Formula & Space group & Theory & Remark & Result \\
\hline
monoclinic CrTlO$_{4}$ & P2$_{1}$/c & ML-r2SCAN & - & r2SCAN high-frequency relative permittivity 4.62 \\
tetragonal Si$_{5}$O$_{6}$ & P$\bar{4}$m2 & ML-r2SCAN & without LO-TO splitting & ω$_{max}$(Γ) 1040 cm-1 \\